ML estimates (not simulated directly).

Within ML-r2SCAN+rVV10 with HSE06 band edges, CuPd(110) on a CaWO$_{4}$(001) substrate is found to have a Φ$_{Bn}$ of 1.5 eV.
Within ML-r²SCAN, Sr$_{2}$FeSn$_{5}$GeAu$_{4}$ (P1) is found to have a plasma frequency ω$_{p}$ of 3.1 eV.
1L HfS$_{2}$ contacted by Ni(100) was studied in ML-r2SCAN+rVV10 with HSE06 band edges (remark: this method failed a lab check), where its Φ$_{Bn}$ equals 0.4 eV.
Within ML-r2SCAN+rVV10, SMoO6 (P-4) is found to have a bulk elastic modulus of 41 GPa.
Within ML-r2SCAN+rVV10, the (10$\bar{1}$) facet of Na$_{2}$USiO$_{6}$ (P2$_{1}$/m) is found to have a valence band maximum below the vacuum level of 5.8 eV.
a-Zr–Hf–B–O–N (18.3 at.% Zr, 13.1 at.% Hf, 8.3 at.% B, 30.1 at.% O and 30.1 at.% N) was studied in ML-r2SCAN+rVV10 (remark: a learned potential made the glass), where its gravimetric density equals 6.7 g/cm3.
Within ML-r²SCAN, TlPaWO$_{6}$ (Imma) is found to have a shear modulus G of 64 GPa.
The (001) facet of Ba$_{3}$Ge$_{5}$W$_{4}$Se$_{3}$S$_{15}$ (Pm) was studied in ML-r2SCAN+rVV10, where its valence band maximum below the vacuum level equals 4.8 eV.
Within ML-r²SCAN, the (100) facet of PbTe$_{2}$O$_{6}$ (Fm$\bar{3}$m) is found to have a γ$_{surf}$ of 0.3 J/m².
amorphous Al42Se25Mg19Y14 oxide was studied in ML-r²SCAN (remark: a learned potential made the glass), where its predicted E$_{gap}$ (incl. tail states) equals 3.7 eV.
Hf6FeBi2 (P-62m) was studied in ML-r²SCAN, where its plasma frequency ω$_{p}$ equals 2.8 eV.
Within ML-r2SCAN+rVV10, monolayer α-In2Se3 (tetrahedral In down) on NiSi2(110) is found to have an ideal work of separation (unrelaxed) of 0.3 J/m².
Within ML-r2SCAN with hybrid band edges, a Ti$_{0.8}$Be$_{0.2}$O$_{1.8}$ gate dielectric on 1L WS$_{2}$ (remark: a learned potential made the glass; this method failed a lab check) is found to have a ΔE$_{c}$ (barrier for electrons) of 0.2 eV.
Within ML-r²SCAN, Cr and Cu on each other's sites in CuCr2Te4 (Fd-3m) (charge: 0) is found to have a site-exchange energy for two neighboring atoms of 1.5 eV.
V2ZnSi3 (P1) was studied in ML-r²SCAN, where its predicted band-gap energy equals 0.0 eV.
Within ML-r2SCAN+rVV10, CrThS3 (Pnma) is found to have an electron effective mass m* of 1.8 m_0.
Within ML-r²SCAN, Cd$_{2}$SeTe(001) covered by NbCrN is found to have an interfacial energy of 0.0 J/m².
amorphous C48H25B17N10 at 2.766 g/cm³ was studied in ML-r2SCAN+rVV10 (remark: a learned potential made the glass), where its E-modulus equals 475 GPa.
Within ML-r²SCAN, copper indium oxide (R$\bar{3}$m) (temperature: 300) is found to have a κ$_{L}$ (avg., isotopically pure, 300 K, r2SCAN-BTE) of 32 W/(m·K).
Within ML-r2SCAN+rVV10 with HSE06 band edges, a CaSnO$_{3}$(0001) [R$\bar{3}$]/InSe(0001) [P$\bar{6}$m2] stack, coincidence cell 2 is found to have a band offset VBM(CaSnO$_{3}$) − VBM(InSe) of -0.3 eV.
a Pt$_{3}$Si(110) [C2/m]/ZnTe(110) [F$\bar{4}$3m] stack, coincidence cell 2 was studied in ML-r2SCAN+rVV10 (remark: this method failed a lab check), where its work of separation W$_{sep}$ equals 1.4 J/m².
Li$_{2}$HgBi (R3m) was studied in ML-r²SCAN, where its formation energy equals -0.4 eV atom⁻¹.
Within ML-r2SCAN+U, LiMnB$_{2}$O$_{5}$ (P2$_{1}$/c) is found to have an electron effective mass m* of 6 m_0.
a-GeAsTe (atomic ratio Ge:As:Te = 13:17:70) was studied in ML-r2SCAN with HSE06's shift (remark: a learned potential made the glass; this method failed a lab check), where its predicted Tauc gap equals 0.7 eV.
Ta3Al3GeS16 (P-3m1) was studied in an ML model of an optimally tuned hybrid with spin-orbit coupling, where its predicted band-gap energy equals 1.2 eV.
La$_{5}$GaGe$_{2}$ (I4/mcm) was studied in ML-r²SCAN, where its plasma frequency ω$_{p}$ equals 1.7 eV.
SrTiO$_{3}$/LaGa$_{0.5}$Sc$_{0.5}$O$_{3}$, coherently strained to (001)-oriented GdScO$_{3}$ was studied in an ML model of a dielectric-dependent hybrid + spin-orbit coupling (remark: this method failed a lab check), where its band offset VBM(SrTiO$_{3}$) − VBM(LaGa$_{0.5}$Sc$_{0.5}$O$_{3}$) equals 0.4 eV.
Within ML-r²SCAN, Na$_{10}$V$_{4}$PbO$_{17}$ (R$\bar{3}$m) is found to have a shear modulus G of 32 GPa.
CuGaGeSiP4 (I-4) was studied in ML-HSE06, where its predicted band-gap energy equals 1.4 eV.
a-Si–Mg–O–N (31.3 at.% Si, 8.3 at.% Mg, 39.2 at.% O and 21.1 at.% N) was studied in ML-r²SCAN (remark: a learned potential made the glass), where its predicted E$_{gap}$ (incl. tail states) equals 3.5 eV.
amorphous Si81Al14Y5 oxynitride with 7% N was studied in ML-r²SCAN (remark: a learned potential made the glass), where its predicted E$_{gap}$ (incl. tail states) equals 4.2 eV.
Within ML-r2SCAN+rVV10, the neutral I vacancy (VI) in K$_{4}$LiI$_{5}$ (Amm2) (I-rich) is found to have an E$_{form}$ of 3.5 eV.